# Output of a DFT surrogate for materials that may not exist (not simulated directly)

Within ML-r²SCAN+rVV10, Ta₂O₅-SiO₂-La₂O₃ glass (42.5 mol% SiO₂ and 9.4 mol% La₂O₃, balance Ta₂O₅) (remark: a learned potential made the glass) is found to have a mass per unit volume of 6.1 g/cm3. Within ML-r²SCAN+rVV10, Si₀.₈₇B₀.₁₃O₀.₆₈N₀.₈₃ glass (remark: a learned potential made the glass) is found to have a mass per unit volume of 2.7 g/cm3. As₄₅Se₂₈Te₂₇ glass was studied in ML-r²SCAN+rVV10 (remark: a learned potential made the glass), where its mass per unit volume equals 4.9 g/cm3. Within ML-r²SCAN+rVV10, amorphous P47Hf34B19 oxide (remark: a learned potential made the glass) is found to have a mass per unit volume of 4.4 g/cm3.